Surrogate-model predictions

[surrogate DFT-HSE06] monoclinic HfO2 [No. 14], substitutional sulfur on the oxygen site next to the sodium interstitial (S(O)–Na(i)) (remark: shallow levels aren't counted): acceptor level (0/−1) below Ec = 0.35 eV
[ML-estimated DFT-HSE06] GaN, copper interstitial next to the copper interstitial (Cu(i)–Cu(i)): Eb for Fermi energy at the conduction band edge (positive means attraction) = 1.24 eV
[surrogate DFT-HSE06] AsGa, antisite arsenic on the gallium sublattice next to the arsenic vacancy (AsGa–VAs) (remark: shallow levels aren't counted): donor level (+1/0) above Ev = 0.9 eV
[estimated DFT-HSE06] 4H-CSi, substitutional oxygen on the carbon site next to the chlorine interstitial (O(C)–Cl(i)): Eb for Fermi energy at mid-gap (positive means attraction) = 1.69 eV
[ML-estimated DFT-HSE06] alpha-Al2O3 [No. 167], substitutional boron on the aluminum site next to substitutional phosphorus on the oxygen site (BAl–PO) (remark: shallow levels aren't counted): acceptor level (0/−1) above Ev = 3.66 eV
[ML-estimated DFT-HSE06] hexagonal La2O3, oxygen vacancy next to the cobalt interstitial (V(O)–Co(i)) (remark: shallow levels aren't counted): double donor level (+2/+1) below Ec = 1.56 eV
[ML-predicted DFT-HSE06] monoclinic O2Zr [No. 14], substitutional silicon on the zirconium site next to antisite zirconium on the oxygen sublattice (SiZr–ZrO): Eb for Si(Zr)^{0} + Zr(O)^{+6} ⇌ (Si(Zr)-Zr(O))^{+6} (positive means attraction) = 2.29 eV
[ML-estimated DFT-r2SCAN] Si [Fd-3m], Ag migration by the vacancy mechanism, diamond-cubic, on Si's site, paired with a vacancy of Si, charge +1: migration barrier = 1.32 eV
[estimated DFT-HSE06] α-quartz O2Si, substitutional fluorine on the oxygen site next to substitutional strontium on the silicon site (FO–SrSi) (remark: shallow levels aren't counted): donor level (+1/0) above Ev = 1.46 eV